Within ML-r²SCAN, Ag2ZnAl [Cm] is found to have a resistivity × MFP along the best axis of 9.8 ×10⁻¹⁶ Ω m².
Within ML-r2SCAN+rVV10, InMg2Se2 [C2/m] is found to have a resistivity × MFP along the best axis of 35.0 ×10⁻¹⁶ Ω m².
Within ML-r²SCAN, HfTiGe [P4/nmm] is found to have a resistivity × MFP along the best axis of 13.0 ×10⁻¹⁶ Ω m².
Within ML-r²SCAN, TaNb14Pd [Cmmm] is found to have a resistivity × MFP along the best axis of 5.63 ×10⁻¹⁶ Ω m².
Within ML-r²SCAN, Cu14GaGe [Amm2] is found to have a resistivity × MFP along the best axis of 9.5 ×10⁻¹⁶ Ω m².
ErMg2 Laves phase was studied in ML-r²SCAN, where its resistivity × MFP along the best axis equals 14.7 ×10⁻¹⁶ Ω m².
Within ML-r²SCAN, BaCu4Ag8 [I4/mmm] is found to have a resistivity × MFP along the best axis of 14.8 ×10⁻¹⁶ Ω m².
Mg2Zr2Ir3F [P4/mmm] was studied in ML-r²SCAN, where its resistivity × MFP along the best axis equals 14.9 ×10⁻¹⁶ Ω m².
Within ML-r²SCAN, Zr2Co4Li3Ge [P-4m2] is found to have a resistivity × MFP along the best axis of 18.6 ×10⁻¹⁶ Ω m².
ZrAu9 [C2/m] was studied in ML-r²SCAN, where its resistivity × MFP along the best axis equals 14.6 ×10⁻¹⁶ Ω m².
Within ML-r²SCAN, Ge6Mo2P7Ir18 [Pm] is found to have a resistivity × MFP along the best axis of 19.8 ×10⁻¹⁶ Ω m².
Within ML-r²SCAN, Sc7Cr21CoNi33 [Pc] is found to have a resistivity × MFP along the best axis of 20.6 ×10⁻¹⁶ Ω m².